Estimates, from a fitted model

The ML-estimated transverse sound velocity characteristic of S1.12Pt0.98Bi0.135Sb0.765 is 1800 m/s.
The ML-estimated transverse sound velocity characteristic of SnSbTe is 1900 m/s.